At the ML-r2SCAN+rVV10 level, C14H15N5O6 (Pc) shows an electron effective mass of 9 m0. According to ML-r2SCAN with HSE06's shift, amorphous Al2O3-doped La2O3 (15 mol% Al2O3) (remark: a learned potential made the glass; this method failed a lab check) has an estimated Tauc-plot optical bandgap of 5.1 eV. At the ML-r2SCAN+rVV10 level, the gold(100)/monolayer MoSSe (S side down) junction shows an unrelaxed W_sep of 0.8 J/m². At the ML-r2SCAN level, Pd5Au6Bi (Immm) shows a mean linear CTE at 300 K of 16 ppm/K. At the ML-r2SCAN and r2SCAN+rVV10 level, CdIn2Te4 (P-42m) shows a static dielectric constant of 12. According to ML-r2SCAN, the (211) surface of TbAu2In (Fm-3m) has a ΔE_ads(NH3) at the r²SCAN level of -1.1 eV. At the ML-HSE06 on a learned potential's paths level, O vacancy hopping in InNbO4 (C2/m) (ion charge: -2, path: the easiest) shows a migration barrier of 0.7 eV. According to ML-r2SCAN, the ZrAl2(100) surface (Cmmm) has a surface energy per unit area of 1.7 J/m². At the ML model of a dielectric-dependent hybrid + SOC level, a SrHf0.5Ti0.5O3/AgNb0.75Sb0.25O3 heterostructure, (001) orientation, at the in-plane lattice constant of K0.5Na0.5NbO3 (remark: this method failed a lab check) shows a conduction band discontinuity ΔE_c (positive if higher in AgNb0.75Sb0.25O3) of -1.5 eV. At the ML-r2SCAN with HSE06 band edges level, PtGe2 on SiGe(110) (remark: this method failed a lab check) shows a φ_Bn of 0.9 eV. According to ML-HSE06, EuNi(OH)2I2 (P3m1) has an estimated bandgap of 1.4 eV. According to ML-r2SCAN+rVV10, amorphous Se72S20In8 (remark: a learned potential made the glass) has a gravimetric density of 4.1 g/cm^3.